ML estimates for materials that may not exist (not calculations)

Calculations on PdTe(10-11)/CsCuO(110) with ML-r²SCAN+rVV10 (remark: this method failed a lab check) yield a work of separation (WoS) of 0.4 J/m^2. Calculations on Ir(100)/La2O2S(0001) with ML-r²SCAN+rVV10 (remark: this method failed a lab check) yield a work of separation (WoS) of 1.7 J/m^2. With ML-r²SCAN+rVV10, we obtain for Nb6C5(110)/BeSe(110) (remark: this method failed a lab check) a work of separation (WoS) of 1.6 J/m^2. Calculations on PbTe(100)/Mo5Si3(101) with ML-r²SCAN+rVV10 (remark: this method failed a lab check) yield a work of separation (WoS) of 1.9 J/m^2. With ML-r²SCAN+rVV10, we obtain for ThP(100)/SrRuO3(010) (remark: this method failed a lab check) a work of separation (WoS) of 4.3 J/m^2. Calculations on Pm-3m LaCd(100) on I4/mmm NbPd3(001), fit 3 with ML-r²SCAN+rVV10 (remark: this method failed a lab check) yield a work of separation (WoS) of 3.4 J/m^2. With ML-r²SCAN+rVV10, we obtain for Pmmn Ag3Sn(001) on Fm-3m Au(111) (remark: this method failed a lab check) a work of separation (WoS) of 1.9 J/m^2. With ML-r²SCAN+rVV10, we obtain for Sb2Te(0001)/BeSe(100) (remark: this method failed a lab check) a work of separation (WoS) of 0.4 J/m^2. With ML-r²SCAN+rVV10, we obtain for BAsO4(100)/HoAuSn(110) (remark: this method failed a lab check) a work of separation (WoS) of 1.7 J/m^2. Calculations on hexagonal MoS2(0001)/rhombohedral Ga2O3(0001) with ML-r²SCAN+rVV10 (remark: this method failed a lab check) yield a work of separation (WoS) of 0.5 J/m^2. Calculations on Cu(110)/Sn(101) with ML-r²SCAN+rVV10 (remark: this method failed a lab check) yield a work of separation (WoS) of 2.3 J/m^2. Calculations on ZnTe(110)/K2Se(111) with ML-r²SCAN+rVV10 (remark: this method failed a lab check) yield a work of separation (WoS) of 0.2 J/m^2. Calculations on PrOI(001)/PbZrO3(001) with ML-r²SCAN+rVV10 (remark: this method failed a lab check) yield a work of separation (WoS) of 0.4 J/m^2. With ML-r²SCAN+rVV10, we obtain for TmIn3(110)/BaF2(110) (remark: this method failed a lab check) a work of separation (WoS) of 0.9 J/m^2. Calculations on P4/nmm LaSF(101) on P-6m2 TaN(10-10) with ML-r²SCAN+rVV10 (remark: this method failed a lab check) yield a work of separation (WoS) of 0.9 J/m^2. Calculations on LaCuO2(01-12)/Cu3TaSe4(110), fit 2 with ML-r²SCAN+rVV10 (remark: this method failed a lab check) yield a work of separation (WoS) of 0.8 J/m^2. With ML-r²SCAN+rVV10, we obtain for BaMoO3(110)/TiGe2(111) (remark: this method failed a lab check) a work of separation (WoS) of 1.3 J/m^2. Calculations on Sr3P4(110)/YAlO3(001) with ML-r²SCAN+rVV10 (remark: this method failed a lab check) yield a work of separation (WoS) of 1.1 J/m^2. Calculations on hexagonal MoTe2(0001)/InS(010) with ML-r²SCAN+rVV10 (remark: this method failed a lab check) yield a work of separation (WoS) of 0.3 J/m^2. Calculations on P-4m2 CdZnTe2(001) [zincblende (100)] on P21/c SrNb2O6(010) with ML-r²SCAN+rVV10 (remark: this method failed a lab check) yield a work of separation (WoS) of 0.5 J/m^2. Calculations on As2Te3(201)/SrH2(011) with ML-r²SCAN+rVV10 (remark: this method failed a lab check) yield a work of separation (WoS) of 0.4 J/m^2. With ML-r²SCAN+rVV10, we obtain for cubic ZnS(110)/MgSe(100) (remark: this method failed a lab check) a work of separation (WoS) of 0.5 J/m^2. Calculations on KNdS2(10-11)/LaNbO4(22-1) with ML-r²SCAN+rVV10 (remark: this method failed a lab check) yield a work of separation (WoS) of 0.9 J/m^2. Calculations on I4/mcm V5Si3(100) on R-3 CaSnF6(01-12) with ML-r²SCAN+rVV10 (remark: this method failed a lab check) yield a work of separation (WoS) of 2.3 J/m^2.